Rough figures, taken from calculations and perturbed at random.

The binding energy (positive if they attract) (between neutral defects) obtained with approximate HSE06 for a defect pair of a hafnium substitutional on yttrium and a missing oxygen atom in cubic yttrium oxide (Ia$\bar{3}$, cubic) is about 0.62 eV.
For a defect pair of a silicon substitutional on gallium and a hydrogen interstitial in zinc-blende gallium arsenide (F$\bar{4}$3m, cubic), the approximate HSE06 binding energy (positive if they attract) (between neutral defects) is 1.87 eV.
With approximate HSE06 + SOC, the electron barrier from the first layer into the second for the GaAs–Al$_x$Ga$_{1-x}$As (x = 0.25) heterointerface, strained to GaAs (110) is about 0.17 eV.
Based on approximate r²SCAN, the transition level above valence band (+2/+1) for a defect pair of a substitutional germanium atom and a substitutional tin atom in cubic diamond (carbon) (remark: Ge_C–Sn_C(+2) may not be converged; Ge_C–Sn_C(+1) may not be converged) is estimated at -0.35 eV.
When a defect pair of a substitutional tin atom and a nitrogen interstitial in diamond cubic silicon is treated with approximate r²SCAN, the transition level above valence band (0/-1) is 1.3 eV.
This section concerns Fddd Sc2Te3(001) on Fm-3m K2S(110), whose conduction offset (film less substrate) in approximate r2SCAN+rVV10 with HSE06 band edges is about -1.5 eV.
Checked the approximate r²SCAN transition level above valence band (0/-1) for a defect pair of a carbon substitutional on oxygen and a magnesium substitutional on gallium in β-gallium oxide and got 3.1 eV.
Checked the approximate HSE06 segregation energy (from the interior of GaAs) for C in place of As or P at the interface of In0.5Ga0.5P on GaAs(001) (1.56×10¹⁴ per cm²) and got about 0.0 eV.
The short answer is that the approximate r²SCAN partition energy (inside Ge less inside Si) for Sn in place of Ge or Si at the interface of Ge on Si(001) (1.69×10¹⁴ per cm²) is about -0.06 eV.
For the PbHfO$_3$–BaTiO$_3$ heterointerface, strained to PbHfO$_3$ (001), the hole barrier from the first layer into the second at the approximate dielectric-dependent hybrid + SOC level of theory is 0.3 eV.
In approximate r²SCAN, the migration barrier (in all three dimensions) associated with vacancy-assisted diffusion of substitutional silicon on aluminum sites in fcc aluminum (Fm$\bar{3}$m, cubic) is 0.67 eV.
The predicted migration barrier (within the (0 0 1) plane) for migration of the iron interstitial in tetragonal tin monoxide (P4/nmm, tetragonal, charge state +1, unpaired electrons: 3), using approximate r²SCAN, is 0.45 eV.
Note on Mg on Hf's site next to interstitial H in monoclinic HfO2 (P21/c): metastable transition level below conduction band (-2/-3) with approximate HSE06 is 2.27 eV.
Using approximate r²SCAN, we find that the migration barrier (in all three dimensions) for migration of the sulfur interstitial in zinc-blende gallium arsenide (F$\bar{4}$3m, cubic, charge state 0) is about 0.93 eV.
Result for a defect pair of a substitutional aluminum atom and a substitutional phosphorus atom in germanium-I, approximate HSE06 level, binding energy (positive if they attract) (Fermi level at the valence band's top): 0.58 eV.
